Formula & Symmetry & Theory & Mean lattice thermal conductivity with one isotope of each element at 300 K by the Boltzmann equation in r2SCAN [W/(m K)] \\
\hline
TaO2F & Cc & ML-r2SCAN & 4.6 \\